Q: What does ML-r2SCAN+rVV10 with HSE06 band edges give for LaPO4(001) covered by Ni(111)?
A: The n-type Schottky barrier height is 3.30 eV.

Task: estimate the ML-r2SCAN+rVV10 with HSE06 band edges result for ZnGa2O4(001) covered by Mo(110).
Answer: n-type Schottky barrier height 0.58 eV

Task: estimate the ML-r2SCAN+rVV10 with HSE06 band edges result for quartz-type SiO2(0001) covered by Ti(0001).
Answer: n-type Schottky barrier height 2.12 eV

Task: estimate the ML-r2SCAN+rVV10 with HSE06 band edges result for KBr(001) covered by Cd(0001).
Answer: n-type Schottky barrier height 2.37 eV